At the ML-r²SCAN+rVV10 level, amorphous Se47S39Si14 (remark: a learned potential made the glass) shows a Young's modulus of 11 GPa. According to ML-r²SCAN+rVV10, amorphous Te54Sb29Se17 (remark: a learned potential made the glass) has a Young's modulus of 21 GPa. According to ML-r²SCAN+rVV10, amorphous Ta2O5-SiO2-MgO (molar ratio 29.9:37.7:32.5) (remark: a learned potential made the glass) has a Young's modulus of 90 GPa. According to ML-r²SCAN+rVV10, amorphous TiO2-Bi2O3-HfO2-PbO (molar ratio 63.7:9.9:18.7:7.7) (remark: a learned potential made the glass) has a Young's modulus of 99 GPa. According to ML-r²SCAN+rVV10, amorphous S44Ge36Sn15As5 (remark: a learned potential made the glass) has a Young's modulus of 35 GPa. At the ML-r²SCAN+rVV10 level, amorphous Al58Ni33Hf9 oxide (remark: a learned potential made the glass) shows a Young's modulus of 144 GPa. At the ML-r²SCAN+rVV10 level, amorphous B32H31Ir31Ni6 at 2.038 g/cm³ (remark: a learned potential made the glass) shows a Young's modulus of 149 GPa. According to ML-r²SCAN+rVV10, amorphous HfO2-ZrO2-Al2O3-SiO2 (molar ratio 71.7:17.1:7:4.3) (remark: a learned potential made the glass) has a Young's modulus of 147 GPa. According to ML-r²SCAN+rVV10, amorphous PbO-SiO2-TeO2 (molar ratio 59:24:17) (remark: a learned potential made the glass) has a Young's modulus of 35 GPa. At the ML-r²SCAN+rVV10 level, amorphous Sb96Ir4 oxide (remark: a learned potential made the glass) shows a Young's modulus of 74 GPa. At the ML-r²SCAN+rVV10 level, amorphous Se45Ta31Sb24 (remark: a learned potential made the glass) shows a Young's modulus of 47 GPa. At the ML-r²SCAN+rVV10 level, amorphous N66B34 (2.316 g/cm3) (remark: a learned potential made the glass) shows a Young's modulus of 194 GPa. According to ML-r²SCAN+rVV10, amorphous La2O3-Nb2O5-Al2O3 (molar ratio 57:22:21) (remark: a learned potential made the glass) has a Young's modulus of 86 GPa. According to ML-r²SCAN+rVV10, amorphous Co52B38Zn10 oxide (remark: a learned potential made the glass) has a Young's modulus of 77 GPa. At the ML-r²SCAN+rVV10 level, amorphous Ba0.45Ge0.38Zr0.17O1.25N0.2 (remark: a learned potential made the glass) shows a Young's modulus of 58 GPa. At the ML-r²SCAN+rVV10 level, amorphous Si61B39 oxynitride with 58% N (remark: a learned potential made the glass) shows a Young's modulus of 138 GPa. At the ML-r²SCAN+rVV10 level, amorphous CaO-Ga2O3 (molar ratio 74.2:25.8) (remark: a learned potential made the glass) shows a Young's modulus of 78 GPa. According to ML-r²SCAN+rVV10, amorphous Ni56Nb44 oxide (remark: a learned potential made the glass) has a Young's modulus of 90 GPa. At the ML-r²SCAN+rVV10 level, amorphous SnO2-SiO2-WO3 (molar ratio 62:29:9) (remark: a learned potential made the glass) shows a Young's modulus of 87 GPa. According to ML-r2SCAN, Ni86Mo8B6 glass (remark: a learned potential made the glass; the modulus is about 15% above a fully relaxed glass's) has a Young's modulus of 131 GPa. At the ML-r²SCAN+rVV10 level, amorphous S48Sb27Te25 (remark: a learned potential made the glass) shows a Young's modulus of 20 GPa. According to ML-r²SCAN+rVV10, amorphous Si56S29Te15 (remark: a learned potential made the glass) has a Young's modulus of 38 GPa. At the ML-r²SCAN+rVV10 level, amorphous Ge50Se35Sb15 (remark: a learned potential made the glass) shows a Young's modulus of 39 GPa. According to ML-r²SCAN+rVV10, amorphous Te45Ge27Si22Sn6 (remark: a learned potential made the glass) has a Young's modulus of 32 GPa. At the ML-r²SCAN+rVV10 level, amorphous S67As23Se10 (remark: a learned potential made the glass) shows a Young's modulus of 12 GPa. According to ML-r²SCAN+rVV10, amorphous Al71Si22Ti7 oxide (remark: a learned potential made the glass) has a Young's modulus of 130 GPa. According to ML-r²SCAN+rVV10, amorphous As45Ge39Se16 (remark: a learned potential made the glass) has a Young's modulus of 42 GPa. According to ML-r2SCAN, amorphous Ti41Si35Ta24 (remark: a learned potential made the glass; the modulus is about 15% above a fully relaxed glass's) has a Young's modulus of 168 GPa. According to ML-r²SCAN+rVV10, amorphous In2O3-Al2O3-SiO2 (molar ratio 67:16.5:16.5) (remark: a learned potential made the glass) has a Young's modulus of 108 GPa. At the ML-r²SCAN+rVV10 level, amorphous La2O3-Al2O3-Ta2O5-HfO2 (molar ratio 65.4:17.3:9.6:7.7) (remark: a learned potential made the glass) shows a Young's modulus of 88 GPa. At the ML-r²SCAN+rVV10 level, amorphous ZnO-In2O3-GeO2 (molar ratio 83.1:9.3:7.7) (remark: a learned potential made the glass) shows a Young's modulus of 93 GPa. According to ML-r²SCAN+rVV10, amorphous Si0.85La0.15O1.42N0.33 (remark: a learned potential made the glass) has a Young's modulus of 90 GPa.